Formula, Space group, System, Functional, Remark, Result
VAg2LaO5, No. 140, -, ML-r²SCAN, -, high-frequency relative permittivity 5.41
"interface of Ca0.5Sr0.5TiO3 with LaScO3, strained to BiSc0.75Lu0.25O3 (001)", -, -, an ML model of a dielectric-dependent hybrid + SOC, this method failed a lab check, valence band lineup (first layer measured from the second layer) 0.35 eV
Im-3m V(100) on P4mm BaTiO3(100), -, -, ML-r²SCAN+rVV10 with HSE06 band edges, this method failed a lab check, n-type Schottky barrier 0.30 eV
Td-MoTe2/1L MoSi2N4 junction, -, -, ML-r²SCAN+rVV10 with HSE06 band edges, this method failed a lab check, n-type Schottky barrier 1.03 eV
nickel(II) phosphate, No. 2, at 300 K, ML-r²SCAN+U, -, κ_lat without phonon-isotope scattering 5.6 W/m·K
zirconium, No. 194, dilute-limit Si incorporation, ML-r²SCAN, -, E_sol relative to the pure solute element -0.98 eV
PtBa6Sb2N, No. 14, "N vacancy (V(N)) diffusion, path: the easiest", ML-r²SCAN on a learned potential's paths, -, migration barrier E_m 1.69 eV
CoRu on a-ZrO2, -, -, ML-r²SCAN, a learned potential made the glass; this method failed a lab check, effective work function 4.48 eV
CaZnSnGe2, Cmc21, -, ML-r²SCAN, -, ΔE_f -0.30 eV/atom
Ca2NpO5, C2/c, -, ML-r²SCANh, without LO-TO splitting, highest phonon wavenumber at q = 0 (without LO–TO splitting) 748 cm-1
Pr2Be2GeWO10, No. 113, -, ML-HSE, -, high-frequency relative permittivity 3.73
MnLa2O2Se2, No. 115, -, ML-r²SCANh, -, low-frequency dielectric constant 16.4
amorphous NbSiKOx (Nb:Si:K = 66:29:5), -, -, ML-r²SCAN+rVV10, a learned potential made the glass, material density 3.58 g/cc
amorphous InGaHfOx (In:Ga:Hf = 75:16:9), -, -, ML-r²SCAN+rVV10, a learned potential made the glass, elastic modulus 113 GPa
Na3PuV2S6, C2/m, "(20-1) surface, from the bulk band edges", ML-r²SCAN, -, E_vac − E_VBM 4.13 eV
ZnAg2GeSe4, No. 82, H interstitial (H(i)), ML-HSE, further charges may be stable, (+/0) level relative to the valence band maximum 1.23 eV
cation-ordered rock-salt lithium orthoniobate, -, Cl replacing O (Cl(O)), ML-HSE, further charges may be stable, (+/0) level relative to the valence band maximum 4.42 eV
CoNiMn3, No. 11, -, ML-r²SCAN, -, intraband plasma frequency 2.69 eV
amorphous SiPOx (Si:P = 69:31), -, -, ML-r²SCAN with HSE06's shift, a learned potential made the glass; this method failed a lab check, estimated Tauc band gap 7.76 eV
"interface of Ge0.53125Si0.46875 with Ge0.125Ir0.875, strained to Si (110)", -, -, ML-HSE06 + SOC, this method failed a lab check, conduction band lineup (second layer measured from the first layer) -0.08 eV
zinc tantalate, No. 136, C replacing O (C(O)), ML-HSE, further charges may be stable, (0/−) level relative to the valence band maximum 2.42 eV
Au (111) coating on CaO (001), -, -, ML-r²SCAN+rVV10 with HSE06 band edges, -, n-type Schottky barrier 3.63 eV
Mg(0001) on PtSi(011) (MnP structure), -, -, ML-r²SCAN+rVV10, this method failed a lab check, ideal work of separation 2.00 J m⁻²
TcZn2AlTi4, No. 119, (101) slab, ML-r²SCAN, -, r²SCAN adsorption energy of H -1.13 eV